Surrogate-model predictions

crystal	functional	remark	result
Pd(001) on YVO4(110) (zircon structure)	ML-predicted r2SCAN+rVV10	this method failed a lab check: a work of adhesion's change between two substrates	separation work 0.98 J/m²
Fm-3m SrO(100) deposited on C2/m ZnV$_2$O$_6$(001)	ML-predicted r2SCAN+rVV10	-	ideal work of separation (W$_{sep}$) 0.75 J/m²
Pm-3m NdZn(110) deposited on P-62m TaN(10-11)	ML-predicted r2SCAN+rVV10	-	ideal work of separation (W$_{sep}$) 2.7 J/m²
Au(001) bonded to SrSnO$_3$(001) (orthorhombic perovskite type)	ML-predicted r2SCAN+rVV10	this method failed a lab check: a work of adhesion's change between two substrates	separation work 1.24 J/m²
Cd(0001) bonded to YF$_3$(111) (β-YF3 type)	ML-predicted r2SCAN+rVV10	this method failed a lab check: a work of adhesion's change between two substrates	separation work 0.37 J/m²
P4/nmm PaAs$_2$(001) deposited on Fm-3m Cu(110)	ML-predicted r2SCAN+rVV10	-	ideal work of separation (W$_{sep}$) 2.07 J/m²
P4$_2$/mnm RuO$_2$(101) deposited on R-3m Sb(0001)	ML-predicted r2SCAN+rVV10	-	ideal work of separation (W$_{sep}$) 0.66 J/m²
Fm-3m Pd(100) deposited on C2/c NdB$_3$O$_6$(10-1)	ML-predicted r2SCAN+rVV10	this method failed a lab check: work of separation	ideal work of separation (W$_{sep}$) 0.89 J/m²
Pn-3m SiC$_2$N$_4$(110) deposited on Pm-3m Ca$_3$BiN(110)	ML-predicted r2SCAN+rVV10	-	ideal work of separation (W$_{sep}$) 1.12 J/m²
P4/mmm TiAl(101) on I-42d CuGaS2(103)	ML-predicted r2SCAN+rVV10	this method failed a lab check: work of separation	ideal work of separation (W$_{sep}$) 2.34 J/m²
I4/mmm TiAl$_3$(001) deposited on Fd-3m PrPt$_2$(100)	ML-predicted r2SCAN+rVV10	-	ideal work of separation (W$_{sep}$) 3.85 J/m²
Pm-3m ThRh3(110) on I4/mcm Ir3Si(110)	ML-predicted r2SCAN+rVV10	-	ideal work of separation (W$_{sep}$) 4.88 J/m²